Students should remember that Ba1 Nb2 O11 V2 has an ML-estimated band gap of 2.03 eV.